Estimates, from a fitted model

Columns: ML-estimated C11 [GPa]; ML-estimated modulus of compression [gigapascals]; ML-estimated mean atomic volume [Å³]; ML-estimated formation enthalpy [eV/atom]; ML-estimated Debye temperature [K]
P6/mmm Ti0.87Hf0.13 = 170, 110, 18.04, -0.06, 360
Cs2.85Na0.15Sb = 21, 13, 47.7, -0.55, 107
I4/mmm SrNi2B2C = 250, 150, 11.76, -0.34, 486
Dy0.8Tm0.2P = 200, 100, 22.5, -1.73, 347
Os0.5H1.5 = 230, 120, 6.98, 0.16, 396
Hf2Al2O7 = 400, 210, 10.47, -3.65, 597
SrPdF6 = 56, 43, 13.29, -2.49, 273
Al0.07Zn0.93 = 140, 76, 15.11, -0.06, 332